Rough figures, taken from calculations and perturbed at random.

Based on approximate r²SCAN+rVV10, the work of separation (WoS) for the cubic PbTiO3(100)/Bi2GeO5(100) interface is estimated at 1.73 J/m².
Q: What is the approximate r²SCAN migration barrier for 3D diffusion for Ge diffusing interstitially in cubic magnesium monoxide (Fm-3m, rock-salt, 2+ charge state)? A: about 1.95 eV.
Approximate HSE | a V_Zn center in monoclinic indium gallium zinc oxide (P2/m, long-range-ordered alloy) (remark: the host may rearrange around v_Zn(+1); a lower state of v_Zn(+1) may be missing) | metastable trap level E_t − E_v (+/0) | about 0.9 eV
The approximate r²SCAN+rVV10 with HSE06 band edges data give the valence-band offset (CdSe minus AgAlO2) for the cubic CdSe(110)/AgAlO2(10-10) heterojunction as 0.84 eV.
As for Al replacing Ga or In at the interface of In0.5Ga0.5P grown on GaAs(001) (1.56 x 10^14 cm^-2), the ΔE vs. main interface site (Ga site, In0.5Ga0.5P atomic layer 1) with approximate HSE comes out at about 0.0 eV.
We consider a nearest-neighbor Ti_Al–Si_Al pair in alpha-aluminum(III) oxide (R-3c), for which the approximate HSE trap level E_t − E_v (-/2-) is about 7.53 eV.
The table lists the approximate r²SCAN+rVV10 unrelaxed work of adhesion for monolayer MoTe2 on Bi(0001) as about 0.5 J/m².
Property: pair binding energy (positive = bound) for E_F = E_v + E_g/2; system: a nearest-neighbor V_Ga–Si_In pair in CuAu-I ordered In0.5Ga0.5As (long-range-ordered alloy) (remark: Si_In–v_Ga can rearrange into a lower defect; v_Ga can rearrange into a lower defect); approximate HSE value: 0.8 eV.
The table lists the approximate r²SCAN ΔE_seg (GaAs bulk → interface) for Fe replacing Ga or In at the interface of In0.25Ga0.75As grown on GaAs(001) (1.56 x 10^14 cm^-2) as about -0.08 eV.
Density functional theory with approximate r²SCAN puts the migration barrier in the (0 0 1) plane for P migration by the vacancy mechanism in InGaAs2 (P-4m2, ordered zinc-blende, on As's site, paired with a vacancy of As, charge +1) at 2.57 eV.
Using approximate r²SCAN, we find that the migration barrier in the (0 0 1) plane for B migration by the interstitial mechanism in YOF (R-3m, rhombohedral, charge +3) (remark: In r2SCAN a form with the displaced host atom further from the guest, or the host further rearranged, lies up to 0.2 eV below the lowest compact form; In r2SCAN the search met a form with two or more host atoms on other elements' sites, 1.2 eV under the path's top) is about 0.71 eV.
When a N_i center in 4H-carborundum (P63mc) (remark: N_i can rearrange into a lower defect) is treated with approximate HSE, the trap level E_t − E_v (2+/+) is about 0.29 eV.
Approximate r²SCAN+rVV10 with HSE06 band edges puts the valence-band offset (Dy2O3 minus CsGeI3) for the Dy2O3(110)/CsGeI3(11-20) heterojunction (remark: 4f levels left out) at about -1.7 eV.
Within the approximate dielectric-dependent hybrid + SOC approximation, the conduction-band offset (SrSnO3 minus PbTiO3) for the junction between PbTiO3 and SrSnO3 grown on SrSnO3(001) (remark: this method failed a lab check: barrier for electrons) takes the value about 0.0 eV.
Applied to the junction between β-AlGaO3 and β-Ga2O3 grown on β-AlGaO3(001) (remark: this method failed a lab check: barrier for holes), approximate dielectric-dependent hybrid + SOC gives the valence-band offset (β-AlGaO3 minus β-Ga2O3) as about -0.03 eV.
